{"formula": "Sb2TeO2", "sg": "C2/m", "case": "(51-1) surface", "xc": "ML-r2SCAN+rVV10", "ionisation energy [eV]": 4.87}
{"formula": "PtGeO4", "sg": "Cmmm", "xc": "ML-r²SCAN", "remark": "without LO-TO splitting", "top zone-centre optical mode [cm^-1]": 790}
{"formula": "Cu3Au(111) on B-ended HfB2(0001) (aluminium diboride structure)", "xc": "ML-r2SCAN+rVV10", "remark": "this method failed a lab check", "work of separation [J/m²]": 3.62}
{"formula": "Ba3MgSn2O9", "sg": "P-3m1", "case": "(0001) surface", "xc": "ML-r²SCAN", "surface energy σ [J/m²]": 0.99}